Surrogate-model predictions

We ran ML-r2SCAN+rVV10 on tetragonal Zr5Te4(110) on a tetragonal Mn2Au(001) substrate and found that its work of separation is 1.7 J/m².

We ran ML-r2SCAN+rVV10 on orthorhombic Fe3Al2Si4(001) on a hexagonal CaIn2P2(0001) substrate (remark: this method failed a lab check: work of separation) and found that its work of separation is 2 J/m².

We ran ML-r2SCAN+rVV10 on hexagonal Re(10-10) on a cubic AlP(100) substrate (remark: this method failed a lab check: work of separation) and found that its work of separation is 3.4 J/m².

When F-43m AlP(110) on I-42d CuGaS2(110) is calculated with ML-r2SCAN+rVV10, the work of separation is 1.9 J/m².

When Ibam Na3AgO2(011) on I4/mmm Sr2TiO4(110) is calculated with ML-r2SCAN+rVV10, the work of separation is 1.1 J/m².

When orthorhombic Cr3C2(100) on an orthorhombic Sc2Te3(001) substrate is calculated with ML-r2SCAN+rVV10 (remark: this method failed a lab check: work of separation), the work of separation is 1.7 J/m².

We ran ML-r2SCAN+rVV10 on CrB-structured YSi(111) with a Rh(111) overlayer (remark: this method has passed no lab check, and failed one on pairs that react) and found that its work of separation is 3.9 J/m².

When ζ-Fe2N-structured V2C(110) with an Al(001) overlayer is calculated with ML-r2SCAN+rVV10 (remark: this method has passed no lab check, and failed one on pairs that react), the work of separation is 3.8 J/m².

When R-3m LaCuO2(01-12) on C2/c BiVO4(110) is calculated with ML-r2SCAN+rVV10, the work of separation is 1 J/m².

When Fm-3m Pt(100) on R-3m LiCoO2(0001) is calculated with ML-r2SCAN+rVV10 (remark: this method failed a lab check: work of separation), the work of separation is 1.2 J/m².

We ran ML-r2SCAN+rVV10 on cubic ZrRu(110) on a TiO2(110) [P42/mnm] substrate (remark: this method failed a lab check: work of separation) and found that its work of separation is 2.7 J/m².

When TiSi2(021) [Cmcm] on a tetragonal PdHg(110) substrate is calculated with ML-r2SCAN+rVV10, the work of separation is 2.2 J/m².